compound, space group, system, method, result
strontium lutetium oxide, "Pnma, No. 62", at 300 K, ML-DFT-r2SCAN, Γ_4ph as a percentage of Γ_total for heat-carrying phonons 6.0
NiMg30CuO32, "P4/mmm, No. 123", -, ML-r2SCAN+U, VB1–VB2 splitting in the spin channel of the VBM 0.688 eV
InPd6Y, "P4/mmm, No. 123", -, ML-DFT-r2SCAN, imaginary dielectric function ε2 (interband only) at 2 eV 25.0
Sm3Si4Ge4, Immm, -, ML-DFT-r2SCAN, imaginary dielectric function ε2 (interband only) at 0.5 eV 92
MoFeMnCaO6, "P-1, No. 2", -, ML-r2SCAN+U, minimum lattice thermal conductivity κ_min 1.49 W/m·K
Ir2NpTi, "I4/mmm, No. 139", -, ML-DFT-r2SCAN, bulk modulus B 189 GPa
Ti2H8Co2O8P2, "P2_1/c, No. 14", -, ML-r2SCAN+rVV10, highest phonon frequency ω_max 3254 cm-1
LaErSi2, R-3c, -, ML-DFT-r2SCAN, largest phonon band gap 46 cm-1